| Crystal | Symmetry | Functional | εs |
|---|---|---|---|
| O4TeZr | P2/c, #13 | ML-r²SCAN+U and HSE06 | 27.6 |